Surrogate-model predictions

With estimated HSE06, we obtain for N on O's site next to Nb on Y's site in bixbyite Y2O3 an association energy for N_O(-1) + Nb_Y(+2) → N_O–Nb_Y(+1) of 1.55 eV.
With ML-HSE06, we obtain for the Ga_N-Li_i complex in wurtzite GaN [P63mc] a neutral complex dissociation energy of 1.59 eV.
Calculations on the Be_Si-N_O pair in α-quartz SiO2 with surrogate HSE06 yield a binding energy (positive if they attract) (Be_Si(-2) + N_O(-1) → Be_Si–N_O(-3)) of -2.28 eV.
With ML-HSE06, we obtain for a single Sr atom replacing Zr and Ba substituting for Zr on neighbouring sites in monoclinic ZrO2 [P21/c] a binding energy, neutral complex from neutral partners of 1.54 eV.
With estimated HSE06, we obtain for the V_O defect and an extra C atom between lattice sites side by side in β-Ga2O3 [C2/m] a E_B (neutral) of 1.09 eV.
Calculations on O on Se's site next to S on Se's site in bulk 2H-WSe2 with ML-predicted HSE06 yield a binding energy for E_F pinned at the conduction band's bottom of 0.03 eV.
With ML-estimated HSE06, we obtain for substitutional Sc on the Zn site next to Cr at an interstitial site in wurtzite ZnO a binding energy (positive if they attract) (between neutral defects) of 0.21 eV.
With ML-predicted HSE06, we obtain for the first-neighbour pair formed by a single O atom replacing N and a single Ga atom replacing Si in β-Si3N4 a neutral binding energy of 4.87 eV.
With ML-estimated HSE06, we obtain for the nearest-neighbour pair of a vacancy on the N sublattice and one Zn atom in place of a host Si atom in orthorhombic Si2N2O a binding energy (positive if they attract) (Fermi level at the conduction band's bottom) of -1.2 eV.
With surrogate HSE06, we obtain for the Nb_In-Fe_i pair in bixbyite In2O3 [Ia-3] a stabilization energy of the pair in Nb_In(+2) + Fe_i(+2) → Nb_In–Fe_i(+4) of -1.23 eV.
With ML-HSE06, we obtain for the Se_As-Si_Ga pair in ZB GaAs a binding energy (positive if they attract) (Se_As(+1) + Si_Ga(+1) → Se_As–Si_Ga(+2)) of -0.57 eV.
With surrogate HSE06, we obtain for Sr at an Al site beside Hf on the Al site in alpha-Al2O3 a binding energy, neutral complex from neutral partners of 6.43 eV.
With surrogate HSE06, we obtain for substitutional Hf on the Mo site with the Ni interstitial as its nearest neighbour in 2H-MoS2 [P63/mmc] a binding energy (Fermi level at the valence band's top) of 0.7 eV.
Calculations on Ta at a site normally held by Hf with Lu on the Zr sublattice as its nearest neighbour in Hf0.5Zr0.5O2 in hafnia's polar orthorhombic form, with Hf and Zr in alternate (001) planes with estimated HSE06 yield a binding energy (positive if they attract) (Lu_Zr(-1) + Ta_Hf(0) → Lu_Zr–Ta_Hf(-1)) of 0.1 eV.
With ML-estimated HSE06, we obtain for K on Al's site next to Mg on Al's site in wurtzite AlN a neutral complex dissociation energy of 0.85 eV.
Calculations on Ge on Ca's site next to interstitial N in fluorite CaF2 with ML-predicted HSE06 yield a binding energy (positive if they attract) (Ge_Ca(+2) + N_i(+1) → Ge_Ca–N_i(+3)) of 0.02 eV.
With ML-predicted HSE06, we obtain for the nearest-neighbour configuration of one Ti atom in place of a host C atom and an interstitial F atom in diamond a defect-pair binding energy for Ti_C(+1) + F_i(-1) + h⁺ → Ti_C–F_i(+1) of 2.61 eV.
With ML-HSE06, we obtain for a phosphorus atom occupying an oxygen site next to scandium at a titanium site in rutile TiO2 a neutral-state association energy of 2.05 eV.
With ML-HSE06, we obtain for the 1NN complex of an interstitial Mn atom with the F_i defect in zircon-type HfSiO4 a binding energy (positive if they attract) (F_i(-1) + Mn_i(+3) → F_i–Mn_i(+2)) of 1.78 eV.
With ML-HSE06, we obtain for Be replacing a Hf atom paired with a Ta atom occupying a Hf site in m-HfO2 a pair binding energy (Be_Hf(-2) + Ta_Hf(0) → Be_Hf–Ta_Hf(-2)) of 0.23 eV.
Calculations on a nearest-neighbor pair of an extra, interstitial H atom and an extra, interstitial Co atom in diamond cubic Si [Fd-3m] with estimated HSE06 yield a binding energy with pair and constituents neutral of 1.71 eV.
Calculations on the V_O-Cu_i complex in rock-salt MgO with ML-predicted HSE06 yield a binding energy (positive if they attract) (v_O(+2) + Cu_i(+1) → v_O–Cu_i(+3)) of -0.24 eV.
With estimated HSE06, we obtain for germanium at a silicon site beside an Au_C substitution in 4H-SiC a reaction energy gain for Au_C(-1) + Ge_Si(0) → Au_C–Ge_Si(-1) of 0.23 eV.
With estimated HSE06, we obtain for F on the O sublattice directly beside the Li_Ge substitutional defect in quartz-type GeO2 a defect-pair binding energy for F_O(+1) + Li_Ge(-3) → F_O–Li_Ge(-2) of 3.71 eV.
With ML-estimated HSE06, we obtain for vanadium at an interstitial site paired with substitutional titanium on the aluminum site in zinc-blende aluminum arsenide [F-43m, cubic] a binding energy of the complex (isolated defects minus complex) for Ti_Al^0 + vanadium_i^0 → (Ti_Al–vanadium_i)^0 of 0.86 eV.
Calculations on Zn on the Ce sublattice in the first coordination shell of Al substituting for Ce in fluorite CeO2 with estimated HSE06 yield a binding energy of the neutral pair of 1.18 eV.
Calculations on the nearest-neighbour pair of Y substituting for Cd and Ge substituting for Cd in zinc-blende CdTe [F-43m] with surrogate HSE06 yield a fixed-charge binding energy (q = +1) of 0.2 eV.